## InAs/MgTe heterostructure (substrate: AlP(001))
ML-HSE06 + SOC results
remark: this method failed a lab check
valence-band edge of InAs above that of MgTe: 0.6 eV

## C(0001) [P6_3/mmc]/Al(111) [Fm-3m]
ML-r²SCAN+rVV10 results
remark: this method failed a lab check
work of separation: 0.4 J m⁻²

## amorphous Ti87Fe13 oxide
ML-DFT (r2SCAN) results
remark: a learned potential made the glass
ε(0): 30

## Rh3PdIn4 (Im-3m), (100) surface
ML-RPBE results
adsorption energy of atomic hydrogen at the GGA-RPBE level: -0.2 eV

## amorphous Si79Ba16Al5 oxynitride with 46% N
ML-r²SCAN with HSE06's shift results
remark: a learned potential made the glass; this method failed a lab check
predicted Tauc gap: 4.9 eV

## β-(Al0.25Ga0.75)2O3/β-Al0.75In0.5Ga0.75O3 heterostructure (substrate: β-Al0.75In0.5Ga0.75O3(001))
an ML model of a dielectric-dependent hybrid + SOC results
remark: this method failed a lab check
valence-band edge of β-Al0.5Ga1.5O3 above that of β-Al0.75In0.5Ga0.75O3: 0.0 eV

## Mg7Sc2Zn7Te10Se7 (#156), Br interstitial
an ML model of the study of a defect (r²SCAN+rVV10, against HSE06's band edges) results
remark: further charges may be stable
defect formation energy at mid-gap under the most favorable growth conditions: 2.1 eV

## La0.5Bi0.5Ga0.75In0.25O3/LaGaO3 heterostructure (substrate: LaAl0.5Ga0.5O3(001))
an ML model of a dielectric-dependent hybrid + SOC results
remark: this method failed a lab check
conduction-band edge of LaGaO3 above that of La0.5Bi0.5Ga0.75In0.25O3: 1.0 eV

## β-Al0.5In0.25Ga1.25O3/β-(Al0.75In0.25)2O3 heterostructure (substrate: β-Al1.5In0.5O3(001))
an ML model of a dielectric-dependent hybrid + SOC results
remark: this method failed a lab check
conduction-band edge of β-Al1.5In0.5O3 above that of β-Al0.5In0.25Ga1.25O3: 0.6 eV

## PdPo7O16 (#5)
ML-DFT (r2SCAN) results
formation energy per atom: -1.0 eV/atom

## Sr6AlMg5 (#65)
ML-DFT (r2SCAN) results
plasma frequency: 3.6 eV

## (131)-oriented Tb3Al2Te surface (#15)
ML-r²SCAN+rVV10 results
E_vac − EF: 3.6 eV

## ZrTi3Nb (#12)
ML-DFT (r2SCAN) results
formation energy per atom: 0.1 eV/atom

## SrAl4O7 (#15), Li atom occupying a Sr lattice site
ML-DD-RSH-CAM results
remark: further charges may be stable
charge-state transition level (0/+1) referenced to the VBM: 0.8 eV

## ZrTeO5 (#15)
ML-DFT (r2SCAN) results
r2SCAN-calculated ε_inf: 4.3

## Ag3NbS4 (#215), native S interstitial
ML-r²SCAN+rVV10 with HSE06 band edges results
remark: further charges may be stable
charge-state transition level (-1/0) referenced to the VBM: 2.0 eV

## AgCrHfS4 (#3)
ML-DFT (r2SCAN) results
r2SCAN-calculated ε_inf: 9

## GaN/a-Ca0.7Sc0.3O1.15 interface
ML-r²SCAN with hybrid band edges results
remark: a learned potential made the glass; this method failed a lab check
electron injection barrier: 1.4 eV

## BiCrO4Cl (C2/m), (20-1) surface
ML-DFT (r2SCAN) results
ionisation energy: 7.9 eV

## Cu13Si2 (Cmcm), (001) surface
ML-DFT (r2SCAN) results
E_vac − EF: 4.7 eV

## SnSi3S4 (R3m)
ML-r²SCAN+rVV10 results
bulk elastic modulus: 34 GPa

## ZrAg/c-BN(001) metal-semiconductor junction
ML-r²SCAN with HSE06 band edges results
remark: this method failed a lab check
n-type Schottky barrier: 3.1 eV

## InAsP (P fraction 0.1875)/GaSb heterostructure (substrate: InP(001))
ML-HSE06 + SOC results
remark: this method failed a lab check
conduction-band edge of GaSb above that of InAs0.8125P0.1875: 0.9 eV

## NaSbO3/BiAl0.75Ga0.25O3 heterostructure (substrate: LaScO3(001))
an ML model of a dielectric-dependent hybrid + SOC results
remark: this method failed a lab check
valence-band edge of NaSbO3 above that of BiAl0.75Ga0.25O3: -1.1 eV